Estimated by a model fitted to DFT

crystal; theory; remark; work of separation [J/m²]
nickel disilicide (111) [Fm-3m] deposited on RbDyO2(10-11) [R-3m]; surrogate r2SCAN+rVV10; this method failed a lab check: work of separation; 0.58
Ni3Sn4(100) [C2/m] deposited on yttrium disilicide (101) [I41/amd]; surrogate r2SCAN+rVV10; -; 2.93
titanium trialuminide (112) [I4/mmm] deposited on thorium(111) [Fm-3m]; surrogate r2SCAN+rVV10; -; 2.56
P41212 Ti5Si4(100) on R-3 CrI3(0001); surrogate r2SCAN+rVV10; this method failed a lab check: work of separation; 1.35